AgSSr4Te3 (No. 59), (001) face | ML-DFT-r2SCAN | surface energy σ: 0.35 J/m²
SmY3O6 (Ia-3), Sm migration by the interstitial mechanism, charge: 3, path: the easiest | ML-r2SCAN on a learned potential's paths | migration barrier: 1.33 eV
Ca(111) on Ta-ended Ta2N(0001) (ε-Fe2N structure) | ML-r2SCAN+rVV10 (remark: this method failed a lab check) | work of separation: 2.43 J/m²
amorphous S0.54La0.29Sb0.1Te0.07 | ML-DFT-r2SCAN (remark: a learned potential made the glass) | static k value: 24.2
Fm-3m LiF(100) on Fm-3m Na2O(111), fit 2 | ML-r2SCAN+rVV10 (remark: this method failed a lab check) | work of separation: 0.31 J/m²
La2MgMnBi4 (I-4m2), Mg and Mn on each other's sites, charge: 0 | ML-r2SCAN+rVV10 | formation energy of a pair of neighbouring anti-site defects: 0.14 eV
amorphous Si78Mg14Ti8 oxide | an ML model of a learned potential | density: 2.30 g/cc
ordered Be4Cd0.125Hg0.875Te5 (No. 160), neutral Te vacancy (VTe), under tellurium-rich conditions | ML-r2SCAN+rVV10 | ΔEf: 1.54 eV
amorphous As77Sc23 oxide | ML-DFT-r2SCAN (remark: a learned potential made the glass) | predicted electronic gap counting tail states: 3.48 eV
CaS4Sc2Y (No. 10) | ML-DFT-r2SCAN | ħω_p: 4.79 eV
Ca2Rh2Si (No. 15), neutral Rh vacancy (VRh), under rhodium-rich conditions | ML-DFT-r2SCAN | ΔEf: 2.11 eV
AsScTi (No. 62) | ML-r2SCAN+rVV10 | bulk modulus K: 114 GPa
RbScO2 (R-3m) | ML-DFT-r2SCAN | high-frequency dielectric constant: 3.78
a-Si0.8Zr0.2O2 gate dielectric on 4H-SiC | ML-r2SCAN with hybrid band edges (remark: a learned potential made the glass; this method failed a lab check) | conduction band offset (barrier for electrons): 2.38 eV
Cu2GaTe3 (No. 44), (100) face | ML-r2SCAN+rVV10 | work function φ: 5.19 eV
amorphous In0.58Ga0.32Sn0.1Ox | ML-r2SCAN+rVV10 (remark: a learned potential made the glass) | energy of formation ΔEf: -1.85 eV per atom